Output of a DFT surrogate:

non-crystalline Si₀.₇₃₃N₀.₂₆₇:H (25 at.% H, ρ = 2.223 g/cm³) by ML-r²SCAN (remark: a learned potential made the glass) -> low-frequency dielectric constant 11
non-crystalline aluminum silicon hafnium oxide (Al₀.₅Si₀.₃₅Hf₀.₁₅O₁.₇₅) by ML-r²SCAN (remark: a learned potential made the glass) -> low-frequency dielectric constant 8
non-crystalline niobium silicon oxide (Nb₀.₅₈Si₀.₄₂O₂.₂₉) by ML-r²SCAN (remark: a learned potential made the glass) -> low-frequency dielectric constant 11
non-crystalline SiKAlON (18.7 at.% Si, 14.9 at.% K, 13.1 at.% Al, 30.9 at.% O and 22.4 at.% N) by ML-r²SCAN (remark: a learned potential made the glass) -> low-frequency dielectric constant 8
amorphous Si65B29Zn6 oxide by ML-r²SCAN (remark: a learned potential made the glass) -> low-frequency dielectric constant 4.0
non-crystalline hafnium strontium lanthanum oxide (Hf₀.₆₄Sr₀.₂₈La₀.₀₈O₁.₆₈) by ML-r²SCAN (remark: a learned potential made the glass) -> low-frequency dielectric constant 17
non-crystalline Ta-Nb-O (cation ratio Ta:Nb = 57:43) by ML-r²SCAN (remark: a learned potential made the glass) -> low-frequency dielectric constant 21
non-crystalline silicon magnesium hafnium oxide (Si₀.₄₈Mg₀.₄₄Hf₀.₀₈O₁.₅₆) by ML-r²SCAN (remark: a learned potential made the glass) -> low-frequency dielectric constant 8
non-crystalline tin germanium gallium oxide (Sn₀.₅Ge₀.₂₉Ga₀.₂₁O₁.₈₉₅) by ML-r²SCAN (remark: a learned potential made the glass) -> low-frequency dielectric constant 12
non-crystalline aluminum calcium silicon germanium oxide (Al₀.₅₂Ca₀.₂₉Si₀.₁Ge₀.₀₉O₁.₄₅) by ML-r²SCAN (remark: a learned potential made the glass) -> low-frequency dielectric constant 9
amorphous B64Al36 oxide by ML-r²SCAN (remark: a learned potential made the glass) -> low-frequency dielectric constant 4.9
non-crystalline ScAlON (43.6 at.% Sc, 2.8 at.% Al, 21.4 at.% O and 32.1 at.% N) by ML-r²SCAN (remark: a learned potential made the glass) -> low-frequency dielectric constant 23
non-crystalline SiBiON (30.2 at.% Si, 7.6 at.% Bi, 42.9 at.% O and 19.3 at.% N) by ML-r²SCAN (remark: a learned potential made the glass) -> low-frequency dielectric constant 8
non-crystalline Se-As-P (17 at.% As and 5 at.% P, balance Se) by ML-r²SCAN (remark: a learned potential made the glass) -> low-frequency dielectric constant 10
non-crystalline titanium silicon zinc oxide (Ti₀.₄₅Si₀.₄₄Zn₀.₁₁O₁.₈₉) by ML-r²SCAN (remark: a learned potential made the glass) -> low-frequency dielectric constant 11
non-crystalline bismuth germanium aluminum oxide (Bi₀.₄₁Ge₀.₃₂Al₀.₂₇O₁.₆₆) by ML-r²SCAN (remark: a learned potential made the glass) -> low-frequency dielectric constant 15